Rough figures, taken from calculations and perturbed at random

approximate HSE06 run on monoclinic HfO2, S on O's site next to Sn on Hf's site (remark: a level of S_O–Sn_Hf may be missing) finished: binding energy (positive if they attract) (S_O(0) + Sn_Hf(-2) → S_O–Sn_Hf(-2)) = 0.47 eV
approximate HSE06 run on HfZrO4 in Pc, Al on Zr's site next to Ga on Hf's site, an ordered alloy (remark: the host may rearrange around Al_Zr–Ga_Hf(0)) finished: neutral complex dissociation energy = 1.06 eV
approximate HSE06 run on wurtzite GaN in P63mc, nearest-neighbor pair of a missing N atom and P on the N site finished: binding energy of the complex formed via P_N(0) + v_N(+3) → P_N–v_N(+3) = 0.35 eV
approximate r2SCAN run on 3C-SiC, Ta in interstitial configuration carrying total charge +1 (remark: r2SCAN's barrier changed by -0.30 eV from the smaller supercell to the larger, so it may not be converged in the cell's size; In r2SCAN, at the lowest form, the triplet lies only +0.33 eV from the closed shell before it relaxes, and it has a path only in the smaller cell) finished: energy barrier for diffusion (excluding formation) (in all three dimensions) = 1.64 eV